Values estimated by a neural network for possibly hypothetical materials

orthorhombic Pt2CoZn8 (space group No. 71)
functional: ML-DFT-r2SCAN
spectral extent of optical hyperbolicity: 0.000 eV

rhombohedral GaAs(BO3)2 (space group No. 148), T = 300 K
functional: ML-r2SCAN+U
lattice thermal diffusivity: 2.08 mm²/s